Estimates for ideal, clean interfaces

| Compound | Theory | Remark | Ideal work of separation [J m-2] |
|---|---|---|---|
| C2/c YNbO4(22-1) covered by R-3m As(0001) | ML-predicted r²SCAN+rVV10 | this method failed a lab check: work of separation | 0.44 |
| Fm-3m ZrB12(111) covered by Fm-3m Pt(100) | ML-predicted r²SCAN+rVV10 | - | 5.06 |
| P-31m CdAs2O6(10-12) covered by P63/m Nb3S4(10-10) | ML-predicted r²SCAN+rVV10 | this method failed a lab check: work of separation | 1.79 |
| R-3m Pt3Te4(0001) on P6322 BaAl2O4(0001) | ML-predicted r²SCAN+rVV10 | this method failed a lab check: work of separation | 0.46 |
| P4/mmm CoPt(001) covered by Fm-3m HoTe(100) | ML-predicted r²SCAN+rVV10 | - | 2.81 |
| P6/mmm LaZn5(0001) covered by R-3m Bi4Se3(0001) | ML-predicted r²SCAN+rVV10 | - | 1.29 |
| R32 Ni3Se2(01-12) covered by P-6m2 NbN(10-10) | ML-predicted r²SCAN+rVV10 | - | 0.39 |
| Fm-3m CeO2(111) covered by Pm-3m ScAl3(111) | ML-predicted r²SCAN+rVV10 | this method failed a lab check: work of separation | 1.94 |
| P21212 Pd7Se4(010) on R-3m RbHoS2(0001) | ML-predicted r²SCAN+rVV10 | this method failed a lab check: work of separation | 0.42 |
| C2/c BiVO4(010) covered by Pm-3n Mo3Si(100) | ML-predicted r²SCAN+rVV10 | this method failed a lab check: work of separation | 1.92 |
| P6322 BaAl2O4(0001) covered by Fm-3m Rh(100) | ML-predicted r²SCAN+rVV10 | this method failed a lab check: work of separation | 1.65 |
| Fd-3m Bi2Ir2O7(111) on Fd-3m Ge(111) | ML-predicted r²SCAN+rVV10 | this method failed a lab check: work of separation | 1.98 |
| Fm-3m K2Te(110) covered by R-3m PtCoO2(11-20) | ML-predicted r²SCAN+rVV10 | this method failed a lab check: work of separation | 0.92 |
| Fm-3m KI(100) covered by I4/m Nb5Se4(110) | ML-predicted r²SCAN+rVV10 | this method failed a lab check: work of separation | 0.35 |
| Fm-3m Cu(110) on C2/c YNbO4(010) | ML-predicted r²SCAN+rVV10 | this method failed a lab check: work of separation | 0.95 |
| I4/mmm Ca4P2O(110) covered by Fm-3m Yb(111) | ML-predicted r²SCAN+rVV10 | this method failed a lab check: work of separation | 0.92 |
| I4/mcm Nb5Si3(110) covered by Pbcn W2C(010) | ML-predicted r²SCAN+rVV10 | - | 5.86 |
| Pm-3m TlCl(110) on P-3m1 Ag2BaS2(0001) | ML-predicted r²SCAN+rVV10 | - | 0.6 |
| P4/nmm ThOTe(001) covered by F-43m ZnTe(100) | ML-predicted r²SCAN+rVV10 | - | 0.44 |
| C2/m Sr2Ru3O10(10-1) covered by Fm-3m Al(100) | ML-predicted r²SCAN+rVV10 | - | 3.93 |
| P6/mmm AlB2(10-12) on P63/mcm Y5Si3(10-10) | ML-predicted r²SCAN+rVV10 | - | 2.76 |
| R3c Ag3AsS3(11-20) covered by Pnma ZrPtGe(001) | ML-predicted r²SCAN+rVV10 | this method failed a lab check: work of separation | 1.79 |
| I41md NbP(001) covered by I4/m Nb21S8(100) | ML-predicted r²SCAN+rVV10 | - | 4.2 |
| I4/mcm CoSn2(110) covered by P-421c Pd4Se(100) | ML-predicted r²SCAN+rVV10 | - | 3.07 |